Approximate values from a learned model for materials that may not exist (not calculations).

Compound & Space group & Functional & Remark & Result \\
\hline
Ca2YSn9 & P4/mmm & ML-DFT-r2SCAN & - & bulk modulus 53 GPa \\
P-4m2 HgCdTe2(001) [zincblende (100)] covered by Pm-3m HfIr3(110) & - & ML-r²SCAN+rVV10 & this method failed a lab check & work of separation 2.30 J/m² \\